Q: What does ML-r2SCAN+rVV10 give for amorphous 65.6ZnO·28.6SiO$_{2}$·5.8Ga$_{2}$O$_{3}$ (remark: a learned potential made the glass)?
A: The energy of formation ΔE$_{f}$ is -2.11 eV atom⁻¹.

Task: estimate the ML-r2SCAN+rVV10 result for a-(SiO$_{2}$)$_{0.82}$(ZrO$_{2}$)$_{0.11}$(GeO$_{2}$)$_{0.07}$ (remark: a learned potential made the glass).
Answer: energy of formation ΔE$_{f}$ -2.95 eV atom⁻¹

Task: estimate the ML-r2SCAN+rVV10 result for a-Ge$_{30}$As$_{59}$Sb$_{11}$ (remark: a learned potential made the glass).
Answer: energy of formation ΔE$_{f}$ 0.09 eV atom⁻¹

Q: What does ML-r2SCAN+rVV10 give for amorphous 71SiO$_{2}$·21.9Al$_{2}$O$_{3}$·7.1Nb$_{2}$O$_{5}$ (remark: a learned potential made the glass)?
A: The energy of formation ΔE$_{f}$ is -2.99 eV atom⁻¹.

Q: What does ML-r²SCAN give for Fe$_{48}$Al$_{29}$B$_{23}$ metallic glass (remark: a learned potential made the glass)?
A: The energy of formation ΔE$_{f}$ is -0.05 eV atom⁻¹.

Task: estimate the ML-r2SCAN+rVV10 result for a-(HfO$_{2}$)$_{0.944}$(Ta$_{2}$O$_{5}$)$_{0.026}$(SrO)$_{0.031}$ (remark: a learned potential made the glass).
Answer: energy of formation ΔE$_{f}$ -3.69 eV atom⁻¹

Q: What does ML-r2SCAN+rVV10 give for amorphous Y61Zr20Al11B8 oxide (remark: a learned potential made the glass)?
A: The energy of formation ΔE$_{f}$ is -3.67 eV atom⁻¹.

Task: estimate the ML-r2SCAN+rVV10 result for amorphous 73.7WO$_{3}$·11.7Al$_{2}$O$_{3}$·14.5HfO$_{2}$ (remark: a learned potential made the glass).
Answer: energy of formation ΔE$_{f}$ -2.54 eV atom⁻¹

Task: estimate the ML-r2SCAN+rVV10 result for amorphous Si68Ti25Nb7 oxide (remark: a learned potential made the glass).
Answer: energy of formation ΔE$_{f}$ -3.02 eV atom⁻¹

Task: estimate the ML-r2SCAN+rVV10 result for amorphous Fe77Ti23 oxide (remark: a learned potential made the glass).
Answer: energy of formation ΔE$_{f}$ -2.39 eV atom⁻¹

Q: What does ML-r2SCAN+rVV10 give for amorphous Sn88Si12 oxide (remark: a learned potential made the glass)?
A: The energy of formation ΔE$_{f}$ is -1.85 eV atom⁻¹.

Q: What does ML-r2SCAN+rVV10 give for amorphous 69Sc$_{2}$O$_{3}$·20Ga$_{2}$O$_{3}$·11Ta$_{2}$O$_{5}$ (remark: a learned potential made the glass)?
A: The energy of formation ΔE$_{f}$ is -3.35 eV atom⁻¹.

Task: estimate the ML-r2SCAN+rVV10 result for a-Mg$_{12}$In$_{7}$Te$_{81}$ (remark: a learned potential made the glass).
Answer: energy of formation ΔE$_{f}$ -0.14 eV atom⁻¹

Task: estimate the ML-r2SCAN+rVV10 result for a-Si$_{37}$C$_{17}$H$_{46}$ (at.%, 2.174 g/cm3) (remark: a learned potential made the glass).
Answer: energy of formation ΔE$_{f}$ 0.08 eV atom⁻¹

Q: What does ML-r2SCAN+rVV10 give for a-Lu$_{0.76}$Al$_{0.24}$O$_{1.091}$N$_{0.273}$ (remark: a learned potential made the glass)?
A: The energy of formation ΔE$_{f}$ is -3.17 eV atom⁻¹.

Task: estimate the ML-r2SCAN+rVV10 result for Zr metallic glass (2.484 g/cm3) (remark: a learned potential made the glass).
Answer: energy of formation ΔE$_{f}$ 0.18 eV atom⁻¹

Q: What does ML-r2SCAN+rVV10 give for a-(HfO$_{2}$)$_{0.895}$(Ta$_{2}$O$_{5}$)$_{0.083}$(La$_{2}$O$_{3}$)$_{0.022}$ (remark: a learned potential made the glass)?
A: The energy of formation ΔE$_{f}$ is -3.63 eV atom⁻¹.

Task: estimate the ML-r2SCAN+rVV10 result for a-Si$_{26}$C$_{66}$H$_{8}$ (at.%, 1.979 g/cm3) (remark: a learned potential made the glass).
Answer: energy of formation ΔE$_{f}$ 0.48 eV atom⁻¹

Task: estimate the ML-r2SCAN+rVV10 result for amorphous Ni77Ta20Sc3 oxide (remark: a learned potential made the glass).
Answer: energy of formation ΔE$_{f}$ -2.08 eV atom⁻¹

Q: What does ML-r2SCAN+rVV10 give for amorphous Al76Nb24 oxide (remark: a learned potential made the glass)?
A: The energy of formation ΔE$_{f}$ is -3.12 eV atom⁻¹.

Task: estimate the ML-r2SCAN+rVV10 result for amorphous Se24B20Ta26C30 at 2.696 g/cm³ (remark: a learned potential made the glass).
Answer: energy of formation ΔE$_{f}$ -0.17 eV atom⁻¹

Q: What does ML-r2SCAN+rVV10 give for amorphous 46.4ZnO·19.9In$_{2}$O$_{3}$·12.6Ga$_{2}$O$_{3}$·21.2ZrO$_{2}$ (remark: a learned potential made the glass)?
A: The energy of formation ΔE$_{f}$ is -2.11 eV atom⁻¹.

Q: What does ML-r2SCAN+rVV10 give for amorphous As33Sn14Se53 (remark: a learned potential made the glass)?
A: The energy of formation ΔE$_{f}$ is -0.11 eV atom⁻¹.

Task: estimate the ML-r2SCAN+rVV10 result for a-Si$_{0.65}$Hf$_{0.35}$O$_{0.301}$N$_{1.133}$ (remark: a learned potential made the glass).
Answer: energy of formation ΔE$_{f}$ -1.66 eV atom⁻¹